Estimated by a model fitted to DFT

Compound; Theory; Remark; Work of separation [J m⁻²]
hexagonal Ti(10-10)/orthorhombic BaCl₂(100); ML-estimated r2SCAN+rVV10; this method failed a lab check: work of separation; 1.08